ML estimates for real and hypothetical materials (not simulated directly).

Q: What does ML-r2SCAN+rVV10 with HSE06 band edges give for ML SnS in contact with Mo (110) (remark: this method failed a lab check)?
A: The n-type barrier height is 0.88 eV.

Task: estimate the ML-r2SCAN+rVV10 with HSE06 band edges result for ML MoTe2 in contact with 1T-TaSe2 (remark: this method failed a lab check).
Answer: n-type barrier height 1.08 eV

Task: estimate the ML-r2SCAN+rVV10 with HSE06 band edges result for monolayer MoSi2N4 on Ta(100) (remark: this method failed a lab check).
Answer: n-type barrier height -0.03 eV

Q: What does ML-r2SCAN+rVV10 with HSE06 band edges give for ML ZrS3 in contact with Al (100) (remark: this method failed a lab check)?
A: The n-type barrier height is 0.11 eV.

Task: estimate the ML-r2SCAN+rVV10 with HSE06 band edges result for ML HfS2 in contact with Mo (110) (remark: this method failed a lab check).
Answer: n-type barrier height 0.41 eV

Task: estimate the ML-r2SCAN+rVV10 with HSE06 band edges result for ML BiOBr in contact with Nb (110) (remark: this method failed a lab check).
Answer: n-type barrier height -0.67 eV

Q: What does ML-r2SCAN+rVV10 with HSE06 band edges give for ML WSSe (Se side down) in contact with AuAl2 (111) (remark: this method failed a lab check)?
A: The n-type barrier height is 0.86 eV.

Task: estimate the ML-r2SCAN+rVV10 with HSE06 band edges result for ML MoTe2 in contact with NiSi2 (110) (remark: this method failed a lab check).
Answer: n-type barrier height 0.81 eV